Estimates for ideal, clean interfaces

compound & functional & remark & result \\
\hline
Al-terminated Ti$_3$AlC$_2$(0001) (312 MAX type)/Li(110) interface & ML-r²SCAN+rVV10 & this method has passed no lab check, and failed one on pairs that react & work of separation (WoS) 1.73 J/m2 \\
film of tetragonal CrO$_2$(110) on cubic ZnSe(110) & ML-r²SCAN+rVV10 & this method failed a lab check: work of separation & work of interfacial separation 0.74 J/m2 \\
film of tetragonal Nb$_4$O$_5$(101) on tetragonal Sn(110) & ML-r²SCAN+rVV10 & - & work of interfacial separation 1.92 J/m2 \\
film of cubic PtIn$_2$(111) on tetragonal V$_3$B$_2$(110) & ML-r²SCAN+rVV10 & - & work of interfacial separation 2.97 J/m2 \\
film of cubic YPd$_3$(110) on orthorhombic Cr$_3$C$_2$(001) & ML-r²SCAN+rVV10 & - & work of interfacial separation 3.56 J/m2 \\
film of cubic Th(111) on tetragonal V$_3$S(101) & ML-r²SCAN+rVV10 & - & work of interfacial separation 2.84 J/m2 \\
P4/mmm BaNb4O6(001) on Fm-3m VN(100) & ML-r²SCAN+rVV10 & - & work of interfacial separation 2.05 J/m2 \\
film of tetragonal ZnSiAs$_2$(101) on cubic AlAs(110) & ML-r²SCAN+rVV10 & - & work of interfacial separation 0.9 J/m2 \\
film of tetragonal TaO$_2$(100) on W(110) [Im$\bar{3}$m] & ML-r²SCAN+rVV10 & - & work of interfacial separation 2.38 J/m2 \\
I41/amd WB(112) on Fm-3m Au(100) & ML-r²SCAN+rVV10 & - & work of interfacial separation 2.75 J/m2 \\
film of cubic YbHg(100) on cubic Mo$_3$Ga(111) & ML-r²SCAN+rVV10 & - & work of interfacial separation 2.87 J/m2 \\
film of hexagonal Hf$_5$Si$_3$(0001) on cubic Ca(100) & ML-r²SCAN+rVV10 & - & work of interfacial separation 2 J/m2 \\
film of cubic Mo$_3$Ga(110) on cubic Rb$_2$Te(110) & ML-r²SCAN+rVV10 & this method failed a lab check: work of separation & work of interfacial separation 1.03 J/m2 \\
Ni(111) on SiC(10−10) (4H structure) & ML-r²SCAN+rVV10 & this method failed its lab check & work of separation (WoS) 3.6 J/m2 \\
film of rhombohedral Bi(01$\bar{1}$2) on monoclinic BaBiO$_3$(10$\bar{1}$) & ML-r²SCAN+rVV10 & this method failed a lab check: work of separation & work of interfacial separation 0.92 J/m2 \\
film of orthorhombic Pd$_7$Se$_4$(010) on W(110) [Im$\bar{3}$m] & ML-r²SCAN+rVV10 & - & work of interfacial separation 3.45 J/m2 \\
Im-3m Nb(110) on Pnma BaCu2Se2(001) & ML-r²SCAN+rVV10 & this method failed a lab check: work of separation & work of interfacial separation 2.84 J/m2 \\
Fm-3m Co2FeAl(110) on Fm-3m Al(100) & ML-r²SCAN+rVV10 & - & work of interfacial separation 3.65 J/m2 \\
film of cubic TiIr$_3$(100) on cubic AgI(110) & ML-r²SCAN+rVV10 & this method failed a lab check: work of separation & work of interfacial separation 1.82 J/m2 \\
film of cubic SrTl(110) on trigonal Ta$_2$C(0001) & ML-r²SCAN+rVV10 & - & work of interfacial separation 2.41 J/m2 \\
film of tetragonal NbPd$_3$(001) on tetragonal SrZnF$_4$(001) & ML-r²SCAN+rVV10 & this method failed a lab check: work of separation & work of interfacial separation 1.82 J/m2 \\
Fm-3m LaSb(100) on Pbcn AlTaO4(010) & ML-r²SCAN+rVV10 & this method failed a lab check: work of separation & work of interfacial separation 1.62 J/m2 \\
film of orthorhombic Ag$_3$Sn(001) on rhombohedral Ca$_2$PI(10$\bar{1}$4) & ML-r²SCAN+rVV10 & this method failed a lab check: work of separation & work of interfacial separation 0.73 J/m2 \\
film of cubic ZnS(100) on orthorhombic YScO$_3$(100) & ML-r²SCAN+rVV10 & - & work of interfacial separation 0.97 J/m2 \\
P41212 SiO2(101) on R-3c AlF3(10-11) & ML-r²SCAN+rVV10 & - & work of interfacial separation 2.34 J/m2 \\
Fm-3m SrO(100) on Pnma GeSe(001) & ML-r²SCAN+rVV10 & - & work of interfacial separation 0.89 J/m2 \\
film of orthorhombic HfTe$_5$(010) on tetragonal TaP(101) & ML-r²SCAN+rVV10 & - & work of interfacial separation 0.79 J/m2 \\
film of cubic Au(110) on hexagonal NiAs(10$\bar{1}$1) & ML-r²SCAN+rVV10 & - & work of interfacial separation 2.12 J/m2 \\
film of tetragonal Hf$_2$Ge(211) on cubic V(100) & ML-r²SCAN+rVV10 & - & work of interfacial separation 3.82 J/m2 \\
MoSi$_2$(101) (molybdenum disilicide type)/Al$_3$Sc(111) interface & ML-r²SCAN+rVV10 & this method has passed no lab check, and failed one on pairs that react & work of separation (WoS) 2.76 J/m2 \\
film of hexagonal TaB$_2$(10$\bar{1}$1) on cubic LaPd$_3$(110) & ML-r²SCAN+rVV10 & - & work of interfacial separation 3 J/m2 \\
film of cubic NdTe(100) on tetragonal In(101) & ML-r²SCAN+rVV10 & - & work of interfacial separation 0.99 J/m2 \\